Machine-learning estimates, not calculations

corundum (Al2O3), nearest-neighbour pair of Sb at a site normally held by Al and one Fe atom in place of a host Al atom by ML-HSE06 -> binding energy (positive if they attract) (Fermi level at the conduction band's bottom) -0.4 eV
HfO2 (space group Pca21), C_Hf-F_O complex by surrogate HSE06 -> binding energy of the complex formed via C_Hf(-4) + F_O(+1) → C_Hf–F_O(-3) 1.68 eV